Estimates from a network trained on simulations for materials that may not exist (not first-principles results):

- RhSiF7 (P21): ML-r2SCAN electronic permittivity 2.79
- O2Pa2SSe2 (R-3m, no. 166): ML-r2SCAN electronic permittivity by r2SCAN 11.5
- K3NdO6Sb2 (P-3m1, no. 164): ML-r2SCAN electronic permittivity by r2SCAN 3.34
- In4Te3 (Pnnm): ML-HSE06 electronic permittivity 15.3
- Ag2HfNiO4 (C2/m, no. 12): ML-HSE06, on the structure from r2SCAN+U electronic permittivity 4.98
- BiNb3O9 (Cc, no. 9): ML-HSE06 electronic permittivity 5.30
- F12NiP2 (Pmm2, no. 25): ML-HSE06 electronic permittivity 1.90
- Ca3O4Ra (Pm-3m, no. 221): ML-r2SCAN electronic permittivity by r2SCAN 3.83